These calculated values have been blurred a little, so none is exact

With approximate HSE06 hybrid DFT, we obtain for an aluminum substitutional on silicon next to an interstitial hydrogen atom in disilicon dinitride oxide (Cmc21) a binding energy E_b (positive = bound) for Al(Si)[1-] + H(i)[1-] -> (Al(Si)–H(i))[2-] of -0.75 eV. With approximate HSE06 hybrid DFT, we obtain for a nitrogen substitutional on oxygen next to a silicon substitutional on indium in bixbyite indium(III) oxide (remark: the host may rearrange around N_O–Si_In(+2)) a binding energy E_b (positive = bound) for N(O)[1+] + Si(In)[1+] -> (N(O)–Si(In))[2+] of 0.89 eV. With approximate HSE06 hybrid DFT, we obtain for a chlorine substitutional on carbon next to a magnesium substitutional on silicon in 4H-silicon carbide a binding energy E_b (positive = bound) for Cl(C)[1+] + Mg(Si)[2-] -> (Cl(C)–Mg(Si))[1-] of 2.57 eV. Calculations on a titanium substitutional on zirconium next to an interstitial fluorine atom in monoclinic zirconium dioxide with approximate HSE06 hybrid DFT (remark: the host may rearrange around Ti_Zr–F_i(0); Ti_Zr–F_i can rearrange into a lower defect; the host may rearrange around F_i(0); F_i can rearrange into a lower defect) yield a binding energy E_b (positive = bound) for Ti(Zr)[0] + F(i)[0] -> (Ti(Zr)–F(i))[0] of 0.42 eV. With approximate HSE06 hybrid DFT, we obtain for a boron substitutional on gallium next to a beryllium substitutional on gallium in zinc-blende gallium(III) arsenide a binding energy E_b (positive = bound) for neutral defects of -0.11 eV. With approximate HSE06 hybrid DFT, we obtain for a carbon substitutional on oxygen next to a germanium substitutional on aluminum in sapphire (aluminum oxide) (remark: C_O–Ge_Al(-3) has rearranged away from the named sites) a binding energy E_b (positive = bound) for C(O)[2-] + Ge(Al)[1-] -> (C(O)–Ge(Al))[3-] of 0.51 eV. Calculations on P on N's site next to a vacancy of N in wurtzite GaN (P63mc) with approximate HSE06 hybrid DFT yield a binding energy E_b (positive = bound) for P(N)[0] + V(N)[1-] -> (P(N)–V(N))[1-] of 1.15 eV. Calculations on substitutional magnesium next to an interstitial hydrogen atom in diamond (carbon) with approximate HSE06 hybrid DFT yield a binding energy E_b (positive = bound) for Fermi level at the valence band maximum of 1.85 eV.